Approximate values: calculated results with some random noise added.

Note that the approximate r2SCAN+rVV10 with HSE06 band edges hole barrier from SiH into InSe for a vertical InSe/SiH heterostructure of monolayers (remark: this method failed a lab check: barrier for holes) is about 0.91 eV.
The approximate r2SCAN+rVV10 with HSE06 band edges value of the E_F − E_v at the interface for MoO2 (100) (P42/mnm) deposited on YScO3 (110) (Pnma) (remark: this method failed a lab check: a barrier's change between two metals on one substrate) is 3.04 eV.
Going by approximate r2SCAN, the relative energy of the most stable configuration found at 4.37 Å separation (q = -2, closest pair set to zero) for substitutional Mg on the Al site neighboring substitutional Mg on the Al site in wurtzite aluminum nitride (P63mc) should be -0.30 eV.
For the hole barrier from Ba0.5Pb0.5Zr0.5Sn0.5O3 into LaLuO3 for Ba0.5Pb0.5Zr0.5Sn0.5O3/LaLuO3 on Ba0.5Pb0.5Zr0.5Sn0.5O3(001), the approximate dielectric-dependent hybrid+SOC value is about -0.3 eV.
